Rough figures, taken from calculations and perturbed at random.

Next is a Mg-for-Zn substitution adjacent to a Hf-for-In substitution in InGaZnO4 (P2/m, compositionally ordered alloy), where approximate HSE06 puts the pair binding energy (positive means attraction) for neutral defects at about -0.13 eV.
The pair binding energy (positive means attraction) for neutral defects for an interstitial H atom adjacent to a Ge-for-La substitution in A-La2O3 (remark: the host may rearrange around Ge_La–H_i(0)), according to approximate HSE06, is 3.5 eV.
We report the approximate HSE06 pair binding energy (positive means attraction) for neutral defects for an oxygen–hafnium divacancy in monoclinic HfO2 (remark: the host may rearrange around v_Hf–v_O(0); the host may rearrange around v_Hf(0)) as 5.73 eV.
For an Y-for-Hf substitution adjacent to an Y-for-Hf substitution in ferroelectric orthorhombic HfO2, we find the approximate HSE06 pair binding energy (positive means attraction) for neutral defects to be -0.1 eV.
